Estimates for ideal, clean interfaces

compound, method, remark, W_sep [J m⁻²]
Nb5B6(010)/MgSe2(100) interface, ML-estimated r²SCAN+rVV10, this method failed a lab check: work of separation, 2.94
Pt(100)/InGaN2(100) [wurtzite (11-20)] interface, ML-estimated r²SCAN+rVV10, this method failed a lab check: work of separation, 2.87
tetragonal HfO2(001)/Y3TaO7(010) interface, ML-estimated r²SCAN+rVV10, -, 1.9
Pa(110)/YGa2(0001) interface, ML-estimated r²SCAN+rVV10, -, 2.9
P21/c ZnAs2(100) on Fm-3m KH(100), ML-estimated r²SCAN+rVV10, -, 0.69
TmMg(100)/Bi2Te2S(0001) interface, ML-estimated r²SCAN+rVV10, this method failed a lab check: work of separation, 2.31
P4/mmm TaRu(101) on P63/mmc Zr2N2S(0001), ML-estimated r²SCAN+rVV10, this method failed a lab check: work of separation, 3.21
PrMg(100)/BaO2(001) interface, ML-estimated r²SCAN+rVV10, this method failed a lab check: work of separation, 6.42
SrO(100)/Cu2ZnGeSe4(001) interface, ML-estimated r²SCAN+rVV10, -, 0.73
Al(111)/Ba3MgNb2O9(0001) interface, ML-estimated r²SCAN+rVV10, this method failed a lab check: work of separation, 1.27
TaSi2(0001)/cubic CdS(111)A interface, ML-estimated r²SCAN+rVV10, this method failed a lab check: work of separation, 1.24
MoB2(10-14)/Sn(100) interface, ML-estimated r²SCAN+rVV10, -, 1.94
BaNbO3(100)/SrTl(100) interface, ML-estimated r²SCAN+rVV10, -, 2.29
Si(100)/SnO(001) interface, ML-estimated r²SCAN+rVV10, -, 1.48
Y4C5(100)/CaCrO4(110) interface, ML-estimated r²SCAN+rVV10, this method failed a lab check: work of separation, 2.2
NdSe(100)/CuAu3(100) interface, ML-estimated r²SCAN+rVV10, -, 1.91